Surrogate-model predictions

According to ML-predicted r²SCAN+rVV10, cubic ThRh3 (110)/tetragonal MgGeAs2 (110) (remark: this method failed a lab check: work of separation) has a separation work of 3.33 J/m².
According to ML-predicted r²SCAN+rVV10, cubic Ta (110)/rhombohedral AgScO2 (11-20) (remark: this method failed a lab check: work of separation) has a separation work of 2.92 J/m².
According to ML-predicted r²SCAN+rVV10, I41/amd Sn(101) on R-3m Bi(0001) has a separation work of 0.56 J/m².
According to ML-predicted r²SCAN+rVV10, P6222 NbGe2(10-10) on F-43m InP(110) (remark: this method failed a lab check: work of separation) has a separation work of 1.56 J/m².
According to ML-predicted r²SCAN+rVV10, Fm-3m ZrN(100) on P41212 SiO2(001) (remark: this method failed a lab check: work of separation) has a separation work of 1.97 J/m².
At the ML-predicted r²SCAN+rVV10 level, R-3m NaLuS2(10-14) on R-3c GaF3(01-12) shows a separation work of 0.53 J/m².
At the ML-predicted r²SCAN+rVV10 level, orthorhombic NiSi (001)/orthorhombic Na2PtO2 (011) (remark: this method failed a lab check: work of separation) shows a separation work of 0.92 J/m².
According to ML-predicted r²SCAN+rVV10, P63/mmc SrCuAs(11-20) on R-3m RbSmS2(0001) has a separation work of 0.47 J/m².
At the ML-predicted r²SCAN+rVV10 level, monoclinic NbAs2 (20-1)/orthorhombic PtSi (011) shows a separation work of 1.83 J/m².
At the ML-predicted r²SCAN+rVV10 level, tetragonal BaNb4O6 (100)/cubic BaSnO3 (100) (remark: this method failed a lab check: work of separation) shows a separation work of 3.53 J/m².
According to ML-predicted r²SCAN+rVV10, rhombohedral Mo3Te4 (01-12)/cubic MgAg (110) has a separation work of 0.92 J/m².
At the ML-predicted r²SCAN+rVV10 level, an Al3Sc (111) coating on fluorite-type CdF2 (111) (remark: this method failed a lab check: a work of adhesion's change between two substrates) shows an ideal work of separation (W_sep) of 1.34 J/m².
According to ML-predicted r²SCAN+rVV10, cubic ZrMo2 (111)/cubic ZrB12 (111) has a separation work of 7.47 J/m².
At the ML-predicted r²SCAN+rVV10 level, I4/mcm Co2B(101) on Fd-3m YNi2(100) shows a separation work of 3.94 J/m².
At the ML-predicted r²SCAN+rVV10 level, cubic LuMg (100)/cubic InP (100) (remark: this method failed a lab check: work of separation) shows a separation work of 3.38 J/m².
According to ML-predicted r²SCAN+rVV10, cubic BeTe (111)B/hexagonal Si3N4 (0001) has a separation work of 1.81 J/m².
At the ML-predicted r²SCAN+rVV10 level, hexagonal Tb (0001)/hexagonal Zr2N2S (0001) (remark: this method failed a lab check: work of separation) shows a separation work of 3.15 J/m².
At the ML-predicted r²SCAN+rVV10 level, orthorhombic Fe3Al2Si4 (001)/cubic Pt (111) shows a separation work of 4.76 J/m².
According to ML-predicted r²SCAN+rVV10, orthorhombic V6Si5 (010)/orthorhombic Li2PdO2 (011) (remark: this method failed a lab check: work of separation) has a separation work of 1.41 J/m².
At the ML-predicted r²SCAN+rVV10 level, Ni(001) on B2O3(01−11) (trigonal boria structure) (remark: this method failed a lab check: a work of adhesion's change between two substrates) shows an ideal work of separation (W_sep) of 0.64 J/m².
According to ML-predicted r²SCAN+rVV10, cubic YIr2 (100)/hexagonal Ti2InN (0001) has a separation work of 4.72 J/m².
According to ML-predicted r²SCAN+rVV10, Fm-3m Co(100) on I4/mcm Nb5Si3(100) has a separation work of 4.71 J/m².
According to ML-predicted r²SCAN+rVV10, hexagonal LiO (11-20)/SiC (110) (F-43m) has a separation work of 2.41 J/m².
According to ML-predicted r²SCAN+rVV10, hexagonal MoP (10-11)/tetragonal TiAlN2 (110) [rock salt (100)] has a separation work of 2.17 J/m².